compound	symmetry	method	result
triclinic BaSiAl2Te6	P1, triclinic	ML-r2SCAN	electronic permittivity 7.17
orthorhombic K2O2	Immm, orthorhombic	ML-r2SCAN	electronic permittivity 2.38
In2Al2Sb2O7	P-3m1	ML-r2SCAN	electronic permittivity 4.37
triclinic Ti7Zn8SiO24	P-1, triclinic	ML-r2SCAN	electronic permittivity 5.14
rhombohedral InNbO3	R3m, rhombohedral	ML-HSE06, on the structure from r2SCAN	electronic permittivity in HSE06 7.05
orthorhombic La3Al12InO24	Pna2_1, orthorhombic	ML-r2SCAN+U and HSE06	electronic permittivity 3.15
tetragonal Na2HfGeO5	P4/nmm, tetragonal	ML-r2SCAN	electronic permittivity 3.05
monoclinic CaGeSe2	P2_1/c, monoclinic	ML-r2SCAN	electronic permittivity by r2SCAN 8.6